# Approximate values from a learned model (not calculations)

Ca3Cd2RuO7 (space group P1) by ML-DFT (r2SCAN) → isotopically pure average lattice thermal conductivity at room temperature (r2SCAN, BTE) 4 W/mK
Cu2SbI6 (space group P-1), (110) surface by ML-r2SCAN+rVV10 → surface energy 0.2 J/m2
Nb0.46B0.34Hf0.1Ge0.1O2.06 glass by ML-r2SCAN with HSE06's shift (remark: a learned potential made the glass; this method failed a lab check) → estimated Tauc gap 4.4 eV
CaNiZn (space group P-62m) by ML-DFT (r2SCAN) → rigidity modulus 29 GPa
monolayer Sb2Te3 on ZrSiS by ML-r2SCAN+rVV10 with HSE06 band edges (remark: this method failed a lab check) → φBn 0.2 eV
PdWS4 (space group Imma) by ML-r2SCAN+U → average electron effective mass 0.7 mₑ
CaMgFe2Cl6 (space group P21212) by ML-r2SCAN+rVV10 → average electron effective mass 15 mₑ
K2LiB3Te4S2 (space group P-1), (100) surface by ML-DFT (r2SCAN) → ionization potential 4.8 eV
PtGe2 on 4H-SiC(000-1) by ML-r2SCAN with HSE06 band edges (remark: this method failed a lab check) → φBn 1.3 eV
BaPd2Bi(001) slab (space group Pmmn) by ML-RPBE → RPBE-calculated adsorption energy E_ads for CO -0.6 eV
Ba2CrSbO6 (space group C2/m), v_Ba^{0}, Ba-rich regime by ML-r2SCAN+U → energy of formation 8.2 eV
Zn0.4375Mg0.5625Se/AlP0.75Sb0.25 (substrate: InP(110)) by ML-HSE06 + SOC (remark: this method failed a lab check) → VBM of Zn0.4375Mg0.5625Se relative to AlP0.75Sb0.25 -1.4 eV